Properties predicted by machine learning:

Compound, Method, Remark, E_c − E_F at the interface [eV]
TiCr2/H-terminated diamond(100), ML-r2SCAN with HSE06 band edges, this method failed a lab check, 4.29
ZrNi/InGaP2(110), ML-r2SCAN with HSE06 band edges, this method failed a lab check, 0.76
Zr2Ni/SiGe(110), ML-r2SCAN with HSE06 band edges, this method failed a lab check, 0.58
Pt3Sn/Ge(100), ML-r2SCAN with HSE06 band edges, this method failed a lab check, 0.66